Estimates, from a fitted model

# ML-estimated lattice component of the thermal conductivity [W/(m K)]; ML-estimated Debye characteristic temperature [K]; ML-estimated modulus of rigidity [GPa]; ML-estimated bulk modulus [GPa]
Ti3AsPt: 6.2 340 66 160
InSiS3: 2.9 248 19.0 36
Eu14Ge3As12: 1.7 226 31.2 50
MnCrTe3: 1.7 194 22.3 37
Mg(ZnSb)2: 1.5 229 19.9 48
SScIn2: 3.0 246 29.3 69
PdRuAs6: 4.4 314 54 110
Ni52Ga44Ce15: 4.3 334 50 120
Cu4YN: 3.3 337 54 130
Y0.8Yb0.2C2: 15 350 42.7 100
Nb0.01Pb0.99Se: 1.7 163 26.1 52
InNiSc: 5.2 299 40.4 100
LaGeRh: 2.6 231 27.9 100